The following values are all machine-learning estimates of the named functional's results, rather than calculations or measurements. Some random noise has been added.

The best-site segregation energy for one Pt atom in an interstitial position at the interface of Pd on Si(110) (remark: an idealized interface), according to ML-predicted r2SCAN, is about -3.0 eV.
The table lists the ML-predicted r2SCAN relaxed adhesion energy (work per area to split the interface, minimized over which surface keeps the impurity) for the Pd(111)/delafossite-type PtCoO2(11-20) junction incorporating 10.4 atoms of H per square nanometre (remark: not checked against measurements) as about 1.6 J/m2.
System: AlN(11-20) (wurtzite structure) covered first with H at 0.38 monolayer coverage and then with Re(0001) (remark: this method failed its lab check); functional: ML-predicted r2SCAN+rVV10; relaxed film-substrate work of separation: 1.9 J/m².
If you need the interstitial binding energy (relative to the existing neutral cluster and a distant neutral interstitial, positive if bound) for a monovacancy with three Zn substituted in its first shell in Ge (Fd-3m) with the Ti interstitial attached, ML-predicted HSE06 gives about 2.2 eV.
With exchange and correlation described by ML-predicted r2SCAN, the segregation energy (dopant energy at the best interface site minus that inside the semiconductor) for In occupying one Si site at the interface of ScRu on Si(111) (remark: an idealized interface) is about -1.93 eV.
Question: For one Pt atom in an interstitial position at the PdGa5/Si(110) interface (remark: an idealized interface), what is the best-site segregation energy (interface minus semiconductor interior) in ML-predicted r2SCAN? Answer: about -2.7 eV.
The ML-predicted HSE06 stepwise interstitial binding energy for the N interstitial trapped by the Be2V cluster in Si (remark: all defects neutral) is 4.3 eV.
Note that the ML-predicted HSE06 pair stabilization energy (energy saved by combining two neutral defects into a neutral complex) for an interstitial N atom and one Fe atom in an interstitial position on neighbouring sites in Si (Fd-3m) is 1.50 eV.
We report the ML-predicted HSE06 neutral-state binding energy for Na at an interstitial site in the first coordination shell of the P-on-N substitution in GaN as 1.3 eV.
ML-predicted r2SCAN puts the segregation energy (negative when the best interface site is more stable than a site inside the semiconductor) for substitutional P on the Ge site sitting between the Li film and the Ge(111) surface (remark: an idealized interface) at about -0.9 eV.
In ML-predicted HSE06, the vacancy-dopant cluster binding energy (amount by which the neutral cluster lies below all its isolated neutral parts) associated with a vacancy with one B and one Sb on neighbouring lattice sites in germanium is 1.59 eV.
The ML-predicted r2SCAN+rVV10 relaxed separation work (lower of the values for leaving the impurity on the film or on the substrate) for Cu(111) in contact with MnP-type NiGe(210) across an interface containing H at a coverage of 0.16 ML (remark: this method has passed no lab check, and failed one on pairs that react) is 2.4 J/m2.
Estimated segregation energy (energy change on moving the dopant from inside the semiconductor to its most stable interface site) for the NbSi2 (CrSi2 type)/SiGe(110) heterointerface hosting one Ag atom in an interstitial position (remark: an idealized interface) (ML-predicted r2SCAN): -2.41 eV.
Within ML-predicted HSE06, the neutral complex binding energy for a pair of adjacent defects in SiGe, ordered as zinc blende (the real alloy is random) comprising N on the Ge sublattice and a vacant Ge site comes to 2.3 eV.
